| formula | theory | remark | Schottky barrier height for electrons [eV] |
|---|---|---|---|
| Ti₃Se₄(101̄0) on top of Ba₄Sb₂O(001) | ML-r2SCAN+rVV10 with HSE06 band edges | this method failed a lab check | 0.33 |
| Tl(101̄0) on top of Ge(100), coincidence cell 3 | ML-r2SCAN+rVV10 with HSE06 band edges | this method failed a lab check | 0.69 |
| WSi₂(001) on top of Lu₂O₃(110), coincidence cell 3 | ML-r2SCAN+rVV10 with HSE06 band edges | this method failed a lab check | 1.71 |
| Fm-3m Ir(100) on R-3c LaAlO3(0001), fit 3 | ML-r2SCAN+rVV10 with HSE06 band edges | this method failed a lab check | 1.90 |
| V₂AlC(0001) on top of InBr(010) | ML-r2SCAN+rVV10 with HSE06 band edges | this method failed a lab check | 0.52 |
| tetragonal YSi₂(101) on top of LiAlSi(110) | ML-r2SCAN+rVV10 with HSE06 band edges | this method failed a lab check | 0.22 |
| fcc Co(100) on top of FeF₂(001) | ML-r2SCAN+rVV10 with HSE06 band edges | this method failed a lab check | 2.24 |
| P63/mmc Ru(10-11) on Ia-3 Dy2O3(110) | ML-r2SCAN+rVV10 with HSE06 band edges | this method failed a lab check; 4f levels left out | 2.07 |
| Pm-3m LaMg(110) on Pnma SrY2O4(100) | ML-r2SCAN+rVV10 with HSE06 band edges | this method failed a lab check | 1.17 |
| Pd(110) on top of InF₃(011̄2) | ML-r2SCAN+rVV10 with HSE06 band edges | this method failed a lab check | 1.24 |
| Sn(101) on top of Cu₂ZnSnSe₄(001) | ML-r2SCAN+rVV10 with HSE06 band edges | this method failed a lab check | 0.09 |
| TaB(010) on top of trigonal La₂O₃(0001) | ML-r2SCAN+rVV10 with HSE06 band edges | this method failed a lab check | 1.24 |
| CuSe₂(010) on top of YScO₃(100) | ML-r2SCAN+rVV10 with HSE06 band edges | this method failed a lab check | 3.99 |
| R-3 Mo3Te4(10-11) on F-43m LiAlSi(110) | ML-r2SCAN+rVV10 with HSE06 band edges | this method failed a lab check | 0.34 |
| Pm-3m VRh3(110) on Fm-3m MgO(100), fit 2 | ML-r2SCAN+rVV10 with HSE06 band edges | this method failed a lab check | 2.92 |
| Tc(0001) on top of Y₂Si₂O₇(110) | ML-r2SCAN+rVV10 with HSE06 band edges | this method failed a lab check | 2.09 |
| TaB₂(0001) on top of AgYTe₂(001) | ML-r2SCAN+rVV10 with HSE06 band edges | this method failed a lab check | 0.37 |
| Tb(101̄1) on top of MgB₉N(0001) | ML-r2SCAN+rVV10 with HSE06 band edges | this method failed a lab check; 4f levels left out | 0.83 |
| LaS(100) on top of KAlF₄(102) | ML-r2SCAN+rVV10 with HSE06 band edges | this method failed a lab check | 1.20 |
| ZrTe₂(0001) on top of Bi₂Te₃(0001) | ML-r2SCAN+rVV10 with HSE06 band edges | this method failed a lab check | -0.21 |
| Sb(0001) on top of ZnSe(110) | ML-r2SCAN+rVV10 with HSE06 band edges | this method failed a lab check | 0.83 |
| MnIr(112) on top of GaSb(100) | ML-r2SCAN+rVV10 with HSE06 band edges | this method failed a lab check | 0.60 |
| Zr(101̄1) on top of InN(101̄0) | ML-r2SCAN+rVV10 with HSE06 band edges | this method failed a lab check | -0.82 |
| HfRu(110) on top of ScAl₃N₄(010) [wurtzite (11-20)] | ML-r2SCAN+rVV10 with HSE06 band edges | this method failed a lab check | 2.14 |